Estimated by a model fitted to DFT

1. wurtzite OZn (space group P6₃mc, #186), Fe–Y defect pair (Feᵢ–Y_Zn): ML-estimated HSE06 (remark: shallow levels aren't counted) trap level Et − Ev (+2/+3) 0.76 eV